Sr₆Pd₅O₁₅ in C2, fluorine on the oxygen site by ML-r2SCAN with HSE06 band edges (remark: further charges may be stable) → (0/-) charge transition level above the VBM 1.59 eV